Crystal & Symmetry & Method & Result \\
\hline
rhombohedral Ge3WO6 & R-3, No. 148 & ML-r2SCAN+U and HSE06 & electronic contribution to the dielectric constant 5.54 \\
orthorhombic ordered Zr0.125Ti0.875O2 & Immm, No. 71 & ML-HSE06 & electronic contribution to the dielectric constant 5.90 \\
cubic La5Y2Ga5O18 & Ia-3, No. 206 & ML-r²SCAN & electronic contribution to the dielectric constant from r2SCAN 4.04 \\
tetragonal CsLiZnTe2 & I-4m2, No. 119 & ML-r²SCAN & electronic contribution to the dielectric constant from r2SCAN 5.42 \\